{"formula": "Nd5CdTe4", "sg": "I4/m", "xc": "ML-r2SCAN+rVV10", "remark": "4f levels left out", "predicted band gap [eV]": 0.00}
{"formula": "Bi(0001)/MoSi2N4 monolayer", "xc": "ML-r2SCAN+rVV10 with HSE06 band edges", "remark": "this method failed a lab check", "electron barrier [eV]": 0.30}
{"formula": "K(110) on a baddeleyite-structured ZrO2(111) substrate", "xc": "ML-r2SCAN+rVV10", "remark": "this method failed a lab check", "work of separation [J/m²]": 0.44}
{"formula": "a-AsSb (atomic ratio As:Sb = 92:8)", "xc": "ML-r2SCAN+rVV10", "remark": "a learned potential made the glass", "formation energy [eV/atom]": 0.11}
{"formula": "BiIn2GaS6", "sg": "P2_1/m", "case": "Fe(Ga), in the growth limit that most favours this defect", "xc": "ML-r2SCAN+rVV10 with HSE06 band edges", "remark": "further charges may be stable", "formation energy with Fermi level in mid gap [eV]": 0.58}
{"formula": "ordered Rb0.5K0.5InTe2", "sg": "P4/mbm", "xc": "ML-r2SCAN", "mean linear thermal expansion at 300 K [ppm/K]": 24.4}
{"formula": "a-WAsTe (atomic ratio W:As:Te = 28:53:19)", "xc": "ML-r2SCAN with HSE06's shift", "remark": "a learned potential made the glass; this method failed a lab check", "predicted Tauc gap [eV]": 1.44}
{"formula": "SbTePtAuO8", "sg": "P-31c", "xc": "ML-G0W0 with spin-orbit coupling", "predicted band gap [eV]": 1.54}
{"formula": "LaZrGaRu3O17", "sg": "P-1", "xc": "ML-r2SCAN", "static dielectric constant": 10.4}
{"formula": "amorphous Al65B20Zr15 oxide", "xc": "ML-r2SCAN+rVV10", "remark": "a learned potential made the glass", "density [g/cm³]": 3.41}
{"formula": "Rb2NaAu2", "sg": "C2/c", "xc": "ML-r2SCAN", "formation energy [eV per atom]": -0.23}
{"formula": "Fm-3m Mg2Ge(110) on Fd-3m Si(110), fit 2", "xc": "ML-r2SCAN+rVV10 with HSE06 band edges", "valence offset (film less substrate) [eV]": 0.29}